crystal, symmetry, theory, remark, result
ScIn3 on top of BAs(001), -, ML-r2SCAN with HSE06 band edges, this method failed a lab check, Schottky barrier height for electrons 1.01 eV
Y2IrAuIn4, Amm2, ML-r²SCAN, -, intraband plasma frequency 3.61 eV
ZnS(0001)A [P63mc] [4H polytype] covered by PtS(101) [P42/mmc], -, ML-r2SCAN+rVV10 with HSE06 band edges, -, VBM of PtS relative to ZnS 0.97 eV
amorphous Al60Si33B7 oxynitride with 13% N, -, ML-r2SCAN with HSE06's shift, a learned potential made the glass; this method failed a lab check, estimated Tauc gap 5.72 eV
Ni3Ge4, R-3m, ML-r²SCAN, -, intrinsic resistivity at 300 K 12.0 μΩ-cm
"AlAsP (P fraction 0.6875)/ZnSe heterojunction, strained to InP (001)", -, ML-HSE06+SOC, this method failed a lab check, VBM of AlAs0.3125P0.6875 relative to ZnSe 0.24 eV
La2O2Se(01-11) [P-3m1] covered by Tl(0001) [P63/mmc], -, ML-r2SCAN+rVV10 with HSE06 band edges, this method failed a lab check, Schottky barrier height for electrons 1.28 eV
F-43m ZnTe(111)B on I41/amd HfSiO4(100), -, ML-r2SCAN+rVV10 with HSE06 band edges, -, VBM of ZnTe relative to HfSiO4 4.40 eV
(10-1) Ge3SiO8 surface, C2/m, ML-r²SCAN, -, IP 8.06 eV
PdZrS3, P21/m, ML-r²SCAN, -, hole effective mass 1.03 m₀
BaCaZrTiO6, Pc, ML-r²SCAN, -, E_form -3.48 eV/atom
PbEuBr4, P2/m, ML-HSE06, -, estimated band gap 2.32 eV